Approximate values: calculated results with some random noise added.

Entry for C incorporated on the N sublattice complexed with B incorporated on the Si sublattice (C_N–B_Si) in Si2N2O (Cmc21, no. 36) (remark: B_Si–C_N can rearrange into a lower defect): approximate hybrid DFT (HSE06) E_b (positive if bound) for neutral pair from neutral constituents = 0.02 eV.
The short answer is that the approximate PBE0 E_b (positive if bound) for La_Zr^{-} + Y_Zr^{-} → (La_Zr-Y_Zr)^{2-} for La on Zr's site next to Y on Zr's site in monoclinic ZrO2 (P21/c) is about 0.1 eV.
If approximate PBE0 is used for Ta incorporated on the Hf sublattice complexed with Si incorporated on the Hf sublattice (Ta_Hf–Si_Hf) in HfO2 (Pca21, no. 29) (remark: some electrons of Si_Hf–Ta_Hf(-4) may be the host's own; the host may rearrange around Si_Hf–Ta_Hf(-4)), the resulting E_b (positive if bound) for Si_Hf^{2-} + Ta_Hf^{2-} → (Si_Hf-Ta_Hf)^{4-} is about -0.21 eV.
In this work, the migration energy barrier E_m parallel to the (0 0 1) plane for diffusion of interstitial Ge in wurtzite GaN (charge state +2) at the approximate DFT (r2SCAN) level is about 0.4 eV.
The table lists the approximate r²SCAN+rVV10 with HSE06 band edges CBO (CdI2 − MoSSe) for a vertical CdI2/MoSSe heterostructure of monolayers as 0.0 eV.
Going by approximate r²SCAN+rVV10, the work per unit area to rigidly separate the interface for single-layer PtSe2 in contact with W(111) (remark: the sheet didn't stay whole) should be about 3.97 J/m2.
Method: approximate DFT (r2SCAN); property: mean segregation energy ΔE_seg per point defect; structure: the Σ27(115) boundary of Co co-doped with H (interstitial sites 1 and 3) and P (small-volume substitutional site); value: -0.4 eV.
Going by approximate r²SCAN with HSE06 band edges, the Schottky barrier height for holes for crystalline Zr3WC4 on amorphous ZrO2 with 2 O/nm² between them (remark: a learned potential made the glass; doubtful) should be about 4.0 eV.
